These calculated values have been blurred a little, so none is exact.

Applied to Cu(110)/monolayer GaS, approximate r²SCAN+rVV10 gives the work per unit area to rigidly separate the interface as about 0.5 J m-2.
The work per unit area to rigidly separate the interface that approximate r²SCAN+rVV10 assigns to Ga(010)/monolayer Sb2Te3 is 0.5 J m-2.
Within the approximate r2SCAN approximation, the unrelaxed Wad for AlNi on a-Al2O3 (remark: a learned potential made the glass) takes the value about 2.1 J m-2.
For crystalline W3TiN4 on a-ZrO2 (remark: a learned potential made the glass), we find the approximate r2SCAN unrelaxed Wad to be about 2.90 J m-2.
Turning to LaRh on a-ZrO2 (remark: a learned potential made the glass), the approximate r2SCAN unrelaxed Wad amounts to about 3.24 J m-2.
Modelling Ti3C2Cl2/monolayer Bi2Se3 with approximate r²SCAN+rVV10, one finds that the work per unit area to rigidly separate the interface is about 0.14 J m-2.
Method: approximate r²SCAN+rVV10; property: work per unit area to rigidly separate the interface; structure: TaSe2/monolayer PtS2; value: about 0.4 J m-2.
In the approximate r2SCAN description of MoZn on amorphous HfO2 (remark: a learned potential made the glass), the unrelaxed Wad is 1.5 J m-2.
Result for Mg(0001)/monolayer ZrSe2, approximate r²SCAN+rVV10 level, work per unit area to rigidly separate the interface: 0.7 J m-2.
For the unrelaxed Wad of crystalline MoWC2 on a-ZrO2, with 7 O/nm² at the interface (remark: a learned potential made the glass), approximate r2SCAN yields about 2.7 J m-2.
Checked the approximate r2SCAN unrelaxed Wad for BiW on amorphous HfO2 (remark: a learned potential made the glass) and got about 0.48 J m-2.
As for crystalline WZrN2 on a-HfO2, with 2 O/nm² at the interface (remark: a learned potential made the glass), the unrelaxed Wad with approximate r2SCAN comes out at about 2.2 J m-2.
We consider monolayer PtTe2 on Mo(110), for which the approximate r²SCAN+rVV10 work per unit area to rigidly separate the interface is 1.74 J m-2.
Result for monolayer phosphorene on 1T-TaSe2, approximate r²SCAN+rVV10 level, work per unit area to rigidly separate the interface: 0.2 J m-2.
Method: approximate r2SCAN; property: unrelaxed Wad; structure: Mn3Co on a-SiO2 (remark: a learned potential made the glass); value: about 0.83 J m-2.
